| compound | symmetry | case | functional | remark | result |
|---|---|---|---|---|---|
| In2Mn12NaSc4Sn2 | I4/mmm | - | ML-r2SCAN meta-GGA | - | bulk modulus 60 GPa |
| Ni(111)/Ga-terminated Ti2GaC(0001) interface | - | - | ML-r²SCAN+rVV10 | this method failed a lab check | work of separation 3.97 J/m² |
| tantalum in ruthenium at 700 K | - | - | ML-r2SCAN meta-GGA | - | free energy of segregation to grain boundaries -0.25 eV |
| β-(Al0.75In0.25)2O3/β-(Al0.75Ga0.25)2O3 heterojunction grown on β-In0.25Ga1.75O3(010) | - | - | an ML model of a dielectric-dependent hybrid + spin-orbit coupling | this method failed a lab check | hole barrier from the first layer into the second -0.12 eV |
| amorphous Ga0.65Ti0.24Y0.11O1.62 | - | - | ML-r2SCAN meta-GGA | a learned potential made the glass | formation energy -2.62 eV/atom |
| Ba2Bi2Cs4O14W | C2 | (30-1) face | ML-r2SCAN meta-GGA | - | surface energy 0.38 J/m² |
| Ga3InSe8Zn2 | P1 | - | ML-HSE06 hybrid DFT | - | predicted band gap 2.28 eV |
| CoHf2MgO8Se | P3m1 | - | ML-r²SCAN+U and HSE06 | - | static permittivity 14.5 |
| amorphous Te0.67Nb0.33O2.17 | - | - | ML-r²SCAN+rVV10 | a learned potential made the glass | Young's modulus 54 GPa |
| Au7Ca3Si4 | C2/m | - | ML-r2SCAN meta-GGA | - | energy of formation -0.52 eV per atom |
| NbPd/amorphous ZrO2 stack, interfacial oxygen 7 nm⁻² | - | - | ML-r2SCAN meta-GGA | a learned potential made the glass | unrelaxed work of separation 3.30 J/m² |
| BaIn2O2Te2 | Cccm | (001) face | ML-r²SCAN+rVV10 | - | surface energy 0.47 J/m² |
| Ag(001) on Si2N2O(110) (sinoite structure) | - | - | ML-r²SCAN+rVV10 with HSE06 band edges | - | electron barrier 4.24 eV |
| Cd6S4ScSe5Sm | C2221 | neutral S vacancy (V(S)), S-rich | ML-r²SCAN+rVV10 | - | defect formation energy 3.34 eV |
| Bi8Mn11 | Pnma | (100) face | ML-RPBE | - | adsorption energy of H by RPBE -0.41 eV |
| H2NaP | C2/c | - | ML-r²SCAN+rVV10 | - | bulk modulus 16.2 GPa |
| crystalline Tc on amorphous ZrO2 with 4.5 O/nm² between them | - | - | ML-r2SCAN meta-GGA | a learned potential made the glass | unrelaxed work of separation 2.46 J/m² |
| InGaAs (50% In)/GaAsSb (18.75% Sb) heterojunction grown on GaAs(001) | - | - | ML-HSE06 + spin-orbit coupling | this method failed a lab check | electron barrier from the first layer into the second 0.35 eV |
| Ca3In2V | C2/c | - | ML-r2SCAN meta-GGA | - | plasma frequency 1.80 eV |
| ZnO(0001) with a Nb3Ir overlayer | - | - | ML-r2SCAN meta-GGA | - | interface energy -1.14 J/m² |
| Ba2HgS3 | Pnma | (110) face | ML-r²SCAN+rVV10 | - | ionization potential 4.32 eV |
| CsGa2LiSe2Te2 | I-4m2 | - | ML-r²SCAN+rVV10 | - | bulk modulus 31.4 GPa |
| amorphous yttrium aluminum silicon oxynitride (Al/(Y+Al+Si) = 0.35, Si/(Y+Al+Si) = 0.29, N/(N+O) = 0.34) | - | - | an ML model of a learned potential | - | density 3.87 g/cm³ |
| NaO6SbSr3 | R-3c | (10-11) face | ML-r2SCAN meta-GGA | - | surface energy 1.24 J/m² |